Surrogate-model predictions

* Sc (0001) coating on Nb₂C (0001): estimated r2SCAN+rVV10 (remark: this method has passed no lab check, and failed one on pairs that react) work of separation (WoS) 3.93 J m⁻²
* In (101) (I4/mmm)/GeO₂ (101̄0) (P3₁21) stack: estimated r2SCAN+rVV10 (remark: this method failed a lab check: work of separation) work of interfacial separation 1.78 J m⁻²
* Pm-3m CuAu3(111) on P6/mmm LaGa2(0001): estimated r2SCAN+rVV10 work of interfacial separation 2.72 J m⁻²
* Co (0001) coating on YB₂ (101̄1): estimated r2SCAN+rVV10 (remark: this method has passed no lab check, and failed one on pairs that react) work of separation (WoS) 3.29 J m⁻²
* CaO₂ (001) (I4/mmm)/BN (0001) (P6₃/mmc) stack: estimated r2SCAN+rVV10 work of interfacial separation 0.36 J m⁻²
* Be (0001) coating on Si-terminated V₃Si (111): estimated r2SCAN+rVV10 (remark: this method has passed no lab check, and failed one on pairs that react) work of separation (WoS) 3.32 J m⁻²
* Na (100) (Im3̄m)/NbGa₃ (112) (I4/mmm) stack: estimated r2SCAN+rVV10 work of interfacial separation 1.09 J m⁻²
* LaSn₃ (111) (Pm3̄m)/Co₂B (101) (I4/mcm) stack: estimated r2SCAN+rVV10 work of interfacial separation 2.78 J m⁻²